Machine-learning estimates, not calculations

crystal & space group & system & functional & result \\
\hline
monoclinic HfO$_{2}$ & P2$_{1}$/c, #14 & O self-interstitial adjacent to a Cd-on-Hf substitution & surrogate HSE06 & pairing energy (> 0 is attractive) for neutral defects 1.38 eV \\
alpha-Al2O3 & R-3c & Fe on Al's site next to interstitial Na & ML-estimated HSE06 & pairing energy (> 0 is attractive) for Fe$_\text{Al}^{1+}$ + Na$_\text{i}^{1+}$ → (Fe$_\text{Al}$-Na$_\text{i}$)$^{2+}$ -0.24 eV \\
hexagonal BN & - & vanadium interstitial adjacent to the H interstitial & ML-estimated HSE06 & pairing energy (> 0 is attractive) for H$_\text{i}^{0}$ + vanadium$_\text{i}^{1+}$ → (H$_\text{i}$-vanadium$_\text{i}$)$^{1+}$ 3.54 eV \\
beta-Ga$_{2}$O$_{3}$ & - & Sc-on-Ga substitution adjacent to a Ge-on-Ga substitution & ML-predicted HSE06 & pairing energy (> 0 is attractive) for neutral defects 0.04 eV \\
2H-MoS$_{2}$ & - & vacancy on the Mo sublattice adjacent to a Ca-on-Mo substitution & ML-HSE06 & pairing energy (> 0 is attractive) for Ca$_\text{Mo}^{0}$ + V$_\text{Mo}^{0}$ → (Ca$_\text{Mo}$-V$_\text{Mo}$)$^{0}$ 2.41 eV \\
wurtzite GaN & - & Hf-on-Ga substitution adjacent to an As-on-N substitution & estimated HSE06 & pairing energy (> 0 is attractive) for As$_\text{N}^{0}$ + Hf$_\text{Ga}^{1+}$ → (As$_\text{N}$-Hf$_\text{Ga}$)$^{1+}$ -0.17 eV \\
zinc blende ZnTe & - & K interstitial adjacent to the F interstitial & ML-predicted HSE06 & pairing energy (> 0 is attractive) for F$_\text{i}^{1-}$ + K$_\text{i}^{1+}$ → (F$_\text{i}$-K$_\text{i}$)$^{0}$ 0.54 eV \\
wurtzite ZnO & P63mc & Hf on Zn's site next to Sb on Zn's site & ML-HSE06 & pairing energy (> 0 is attractive) for Hf$_\text{Zn}^{2+}$ + Sb$_\text{Zn}^{1+}$ → (Hf$_\text{Zn}$-Sb$_\text{Zn}$)$^{3+}$ -0.76 eV \\
diamond cubic Si & Fd$\bar{3}$m, #227 & Ni interstitial adjacent to Ag at a substitutional site & surrogate HSE06 & pairing energy (> 0 is attractive) for Ag$_\text{Si}^{1-}$ + Ni$_\text{i}^{0}$ → (Ag$_\text{Si}$-Ni$_\text{i}$)$^{1-}$ 0.9 eV \\
zinc blende GaAs & - & N interstitial adjacent to the H interstitial & ML-predicted HSE06 & pairing energy (> 0 is attractive) for Fermi level in the middle of the gap 1.91 eV \\
CuAu-type InGaAs$_{2}$ & - & Ti-on-Ga substitution adjacent to a C-on-As substitution, ordered mixed crystal & ML-predicted HSE06 & pairing energy (> 0 is attractive) for C$_\text{As}^{1-}$ + Ti$_\text{Ga}^{1+}$ → (C$_\text{As}$-Ti$_\text{Ga}$)$^{0}$ 0.41 eV \\
2H-WSe2 & P63/mmc & vacancy of Se next to interstitial Cu & ML-predicted HSE06 & pairing energy (> 0 is attractive) for V$_\text{Se}^{1-}$ + Cu$_\text{i}^{0}$ → (V$_\text{Se}$-Cu$_\text{i}$)$^{1-}$ 1.47 eV \\
alpha-quartz SiO$_{2}$ & P3$_{2}$21, #154 & vanadium interstitial adjacent to a Li-on-Si substitution & ML-HSE06 & pairing energy (> 0 is attractive) for neutral defects 8.51 eV \\
beta-Si$_{3}$N$_{4}$ & - & Zn-on-Si substitution adjacent to a Hf-on-Si substitution & ML-estimated HSE06 & pairing energy (> 0 is attractive) for Fermi level in the middle of the gap 0.17 eV \\
4H-SiC & P6$_{3}$mc, #186 & Fe interstitial adjacent to a Mg-on-C substitution & estimated HSE06 & pairing energy (> 0 is attractive) for Mg$_\text{C}^{0}$ + Fe$_\text{i}^{1+}$ → (Mg$_\text{C}$-Fe$_\text{i}$)$^{1+}$ 1.76 eV \\
cubic Y$_{2}$O$_{3}$ & - & Be interstitial adjacent to a C-on-O substitution & ML-estimated HSE06 & pairing energy (> 0 is attractive) for C$_\text{O}^{2-}$ + Be$_\text{i}^{0}$ → (C$_\text{O}$-Be$_\text{i}$)$^{2-}$ 0.7 eV \\
orthorhombic Si$_{2}$N$_{2}$O & Cmc2$_{1}$, #36 & vacancy on the Si sublattice adjacent to a Sr-on-Si substitution & surrogate HSE06 & pairing energy (> 0 is attractive) for Fermi level in the middle of the gap 1.24 eV \\
rhombohedral perovskite LaAlO$_{3}$ & - & Sr-on-La substitution adjacent to a Ni-on-La substitution & estimated HSE06 & pairing energy (> 0 is attractive) for Fermi level in the middle of the gap -0.01 eV \\
HfSiO4 & I41/amd & Mg on Hf's site next to Si on Hf's site & surrogate HSE06 & pairing energy (> 0 is attractive) for Mg$_\text{Hf}^{1-}$ + Si$_\text{Hf}^{0}$ → (Mg$_\text{Hf}$-Si$_\text{Hf}$)$^{1-}$ 0.76 eV \\
bixbyite In2O3 & Ia-3 & Zn on In's site next to a vacancy of O & surrogate HSE06 & pairing energy (> 0 is attractive) for Zn$_\text{In}^{1-}$ + V$_\text{O}^{2+}$ → (Zn$_\text{In}$-V$_\text{O}$)$^{1+}$ 1.44 eV \\